Q: What does ML-DD-RSH-CAM give for Sc_Sr in SrAu2O4 [I41/a] (remark: further charges may be stable)?
A: The trap level Et − Ev (+1/0) is 3.12 eV.

Task: estimate the ML-r2SCAN+rVV10 with HSE06 band edges result for an orthorhombic PbBi2S4(001)/rhombohedral CuInO2(01-12) stack.
Answer: valence band discontinuity ΔEv (positive if higher in PbBi2S4) -0.32 eV

Task: estimate the ML-DFT-r2SCAN result for CsLuW2O8 [C2/c] (remark: without LO-TO splitting).
Answer: highest-frequency Γ mode without LO–TO splitting 937 cm-1

Q: What does ML-HSE06 + spin-orbit coupling give for In0.75Ga0.25As/InAs0.375P0.625 on InP(001) (remark: this method failed a lab check)?
A: The conduction band discontinuity ΔEc (positive if higher in InAs0.375P0.625) is 0.25 eV.

Q: What does ML-r2SCAN+rVV10 with HSE06 band edges give for Tl(0001) on Y2Si2O7(110) (thortveitite structure)?
A: The Schottky barrier Φn is 2.32 eV.

Task: estimate the ML-DFT-r2SCAN result for Hf3Nb6Pd2Rh [Amm2].
Answer: ΔHf -0.30 eV per atom

Task: estimate the ML-DFT-HSE06 result for Zn_Sc in LaScO2S [P21/m] (remark: further charges may be stable).
Answer: trap level Et − Ev (0/−1) 0.51 eV

Q: What does ML-DFT-r2SCAN give for Ba2MgTeO6 [R-3m]?
A: The Tr(κL)/3 of the isotopically pure material at 300 K (BTE, r2SCAN functional) is 3.3 W m-1 K-1.